Compound, Functional, Remark, Young's modulus [GPa]
amorphous Si0.69B0.18La0.13O1.845, ML-r2SCAN+rVV10, a learned potential made the glass, 56
amorphous Al43Ta37Bi20 oxide, ML-r2SCAN+rVV10, a learned potential made the glass, 94
amorphous Hf0.7La0.26Y0.04OxNy (N/(N+O) = 0.19), ML-r2SCAN+rVV10, a learned potential made the glass, 124
amorphous Si90Cu10, ML-r²SCAN, a learned potential made the glass; the modulus is about 15% above a fully relaxed glass's, 101
amorphous Ge6Sb11Te83, ML-r2SCAN+rVV10, a learned potential made the glass, 20.1
amorphous Ta0.68Zn0.16Ba0.1Hf0.06O2.08, ML-r2SCAN+rVV10, a learned potential made the glass, 89
amorphous Hf79Ta21, ML-r²SCAN, a learned potential made the glass; the modulus is about 15% above a fully relaxed glass's, 91
amorphous Zn58Bi28Co14 oxide, ML-r2SCAN+rVV10, a learned potential made the glass, 63
amorphous La4Sb18Se17Te61, ML-r2SCAN+rVV10, a learned potential made the glass, 20.9
amorphous Al69C7H16O8 (ρ = 2.217 g/cm³), ML-r2SCAN+rVV10, a learned potential made the glass, 104
amorphous Zr20As72Te8, ML-r2SCAN+rVV10, a learned potential made the glass, 47.8
amorphous B27Co68Ga5, ML-r²SCAN, a learned potential made the glass; the modulus is about 15% above a fully relaxed glass's, 188
amorphous Al42Zn32B26 oxide, ML-r2SCAN+rVV10, a learned potential made the glass, 97
amorphous Hf58Ti42 oxide, ML-r2SCAN+rVV10, a learned potential made the glass, 139
amorphous Mo51Si37Zr12 oxide, ML-r2SCAN+rVV10, a learned potential made the glass, 49.1
amorphous P52Sn33Te15, ML-r2SCAN+rVV10, a learned potential made the glass, 39.2
amorphous Ge0.61Si0.29In0.1O1.95, ML-r2SCAN+rVV10, a learned potential made the glass, 52.2
amorphous Ge44Se37Te19, ML-r2SCAN+rVV10, a learned potential made the glass, 25.3
amorphous Ge31In15Se32S22, ML-r2SCAN+rVV10, a learned potential made the glass, 32.6
amorphous Al25Ni42W33, ML-r²SCAN, a learned potential made the glass; the modulus is about 15% above a fully relaxed glass's, 167
amorphous Si0.69Na0.31O1.535, ML-r2SCAN+rVV10, a learned potential made the glass, 52.8
amorphous Zr0.45Al0.37Hf0.18O1.815, ML-r2SCAN+rVV10, a learned potential made the glass, 147
amorphous Si0.83C0.08N0.06H0.03 (ρ = 2.348 g/cm³), ML-r2SCAN+rVV10, a learned potential made the glass, 125
amorphous Y0.58Mg0.22B0.2OxNy (N/(N+O) = 0.45), ML-r2SCAN+rVV10, a learned potential made the glass, 104